Estimated by a model fitted to DFT

Calculations on Im-3m Fe(110) on P-3m1 Ni2In3(01-11) with surrogate r2SCAN+rVV10 yield a W_sep of 2.65 J m⁻².
With surrogate r2SCAN+rVV10, we obtain for Pm-3m TiIr3(100) on P63/mmc Dy(10-10) a W_sep of 4.57 J m⁻².
Calculations on Pnma SrZrO3(001) on F-43m LiAlSi(110) with surrogate r2SCAN+rVV10 yield a W_sep of 1.72 J m⁻².
Calculations on R-3m CuRhO2(10-14) on I4/mmm Pr2O2Te(101) with surrogate r2SCAN+rVV10 yield a W_sep of 1.53 J m⁻².
Calculations on P63/mmc Zr(10-11) on Fm-3m Cu(110) with surrogate r2SCAN+rVV10 yield a W_sep of 3.54 J m⁻².
Calculations on CaAg(010) on a Ti₅Te₄(110) substrate with surrogate r2SCAN+rVV10 yield a W_sep of 0.9 J m⁻².
With surrogate r2SCAN+rVV10, we obtain for P4/mmm CoPt(001) on P63mc ZnO(0001)B (remark: this method failed a lab check: work of separation) a W_sep of 2.5 J m⁻².
With surrogate r2SCAN+rVV10, we obtain for TbZn(111) on a ZrB₂(112̄0) substrate a W_sep of 3.19 J m⁻².
With surrogate r2SCAN+rVV10, we obtain for R-3m KYS2(10-14) on Fm-3m NaBr(100) a W_sep of 0.63 J m⁻².
With surrogate r2SCAN+rVV10, we obtain for Ta₃AlC₂(0001) on a W₂C(010) substrate a W_sep of 5.68 J m⁻².
Calculations on Ta₄N₅(100) on a Nb₂AlC(0001) substrate with surrogate r2SCAN+rVV10 yield a W_sep of 3.8 J m⁻².
With surrogate r2SCAN+rVV10, we obtain for I41/amd SrCu2O2(100) on P63mc GaN(10-10) a W_sep of 1.66 J m⁻².
With surrogate r2SCAN+rVV10, we obtain for TaRu(101) on an Ag₃Sn(001) substrate a W_sep of 3.04 J m⁻².
Calculations on Pt₃Ge₂(001) on a Cu₂SnTe₃(101) substrate with surrogate r2SCAN+rVV10 yield a W_sep of 1.09 J m⁻².
With surrogate r2SCAN+rVV10, we obtain for Sr₃V₂O₈(0001) on a SrCu₂O₂(100) substrate a W_sep of 1.13 J m⁻².
With surrogate r2SCAN+rVV10, we obtain for PbBr₂(100) on an InSe(0001) [P6₃/mmc] substrate a W_sep of 0.14 J m⁻².
Calculations on PdGe(111) on a Tc(101̄0) substrate with surrogate r2SCAN+rVV10 yield a W_sep of 3.77 J m⁻².
With surrogate r2SCAN+rVV10, we obtain for a film of Ce(001) on LiGaO₂(010) (remark: this method failed a lab check: a work of adhesion's change between two substrates) a W_sep of 2.36 J m⁻².
Calculations on Fd-3m SrPd2(111) on Pm-3m CuAu3(111) with surrogate r2SCAN+rVV10 yield a W_sep of 2.17 J m⁻².
With surrogate r2SCAN+rVV10, we obtain for TaB₂(101̄1) on a CoCr₂O₄(110) substrate (remark: this method failed a lab check: work of separation) a W_sep of 1.84 J m⁻².
With surrogate r2SCAN+rVV10, we obtain for ScAl₃C₃(0001) on a Cu₂O(111) substrate a W_sep of 1.9 J m⁻².
With surrogate r2SCAN+rVV10, we obtain for SrF₂(110) on a CaSe(100) substrate a W_sep of 0.48 J m⁻².
Calculations on P63/mcm Ta5N6(0001) on Im-3m W(100) with surrogate r2SCAN+rVV10 yield a W_sep of 2.97 J m⁻².
With surrogate r2SCAN+rVV10, we obtain for ZnSnSb₂(110) on an AlSb(110) substrate a W_sep of 1.43 J m⁻².